Task: estimate the ML-DFT (r2SCAN) result for Li3Cu9Te2 in P21/m.
Answer: estimated band-gap energy 0.0 eV

Q: What does ML-HSE06 + spin-orbit coupling give for an AlAs$_{1-x}$Sb$_{x}$ (x = 0.5625)/In$_{0.625}$Al$_{0.375}$As$_{0.5625}$P$_{0.4375}$ heterostructure (substrate: GaSb(001)) (remark: this method failed a lab check)?
A: The E$_{c}$(second layer) - E$_{c}$(first layer) is -0.5 eV.

Task: estimate the ML-DFT (r2SCAN) result for the (100) surface of orthorhombic AlGa$_{6}$In in Amm2.
Answer: surface energy γ 0.5 J m-2

Task: estimate the ML-DFT (r2SCAN) result for monoclinic Ga$_{2}$O$_{4}$Sr in P2$_{1}$/m.
Answer: bulk modulus B 143 GPa

Task: estimate the ML-DFT (r2SCAN) result for hexagonal CaCuP in P6$_{3}$/mmc (remark: without LO-TO splitting).
Answer: ω$_{max}$(Γ) 306 cm⁻¹

Q: What does ML-DFT (r2SCAN) give for tetragonal Eu$_{4}$O$_{5}$Rb$_{18}$Sc$_{2}$ in I4/mmm?
A: The formation energy per atom is -0.9 eV/atom.

Task: estimate the ML-HSE06+D3 result for LuInAs2 in I-42d.
Answer: formation energy per atom -0.7 eV/atom

Q: What does ML-r²SCAN with HSE06 band edges give for a V$_\text{Se}$ center in monoclinic BaRh$_{4}$Se$_{8}$ in C2/m (in the growth environment that most promotes this defect) (remark: further charges may be stable)?
A: The E$_{form}$ (E$_{F}$ at midgap) is 1.6 eV.

Q: What does ML-DFT (r2SCAN) give for orthorhombic AlC$_{2}$O$_{6}$Tl in C222$_{1}$?
A: The effective mass of holes is 4 m_0.

Task: estimate the ML-DFT (r2SCAN) result for monoclinic Ba$_{2}$Ca$_{3}$Zn$_{4}$ in C2/m.
Answer: bulk modulus B 22 GPa

Task: estimate the ML-DFT (r2SCAN) result for a neutral V$_\text{B}$ center in rhombohedral B$_{2}$CSc$_{2}$ in R$\bar{3}$m (at the B-rich extreme).
Answer: formation energy E$_{f}$ 2.7 eV

Task: estimate the ML-r²SCAN+rVV10 result for triclinic C$_{9}$H$_{19}$Cl$_{2}$N$_{3}$O$_{5}$Pt in P$\bar{1}$.
Answer: bulk modulus B 15 GPa